# Values estimated by a neural network for real and hypothetical materials

RaMn₂O₃ [P4/mbm] was studied in ML-r²SCAN shifted to the HSE06 gap, where its direct absorption at 589 nm equals 0 per μm.
Within ML-r²SCAN shifted to the HSE06 gap, Mg₂SiAg₄GeSe₈ [I-4] is found to have a direct absorption at 589 nm of 4 per μm.